Rough figures, taken from calculations and perturbed at random

approximate HSE06 run on monoclinic hafnium oxide in P21/c, Y_Hf-N_O (remark: the host may rearrange around N_O–Y_Hf(+2); the host may rearrange around N_O–Y_Hf(+1)) finished: transition level ε(2+/+) measured from the VBM = 1.3 eV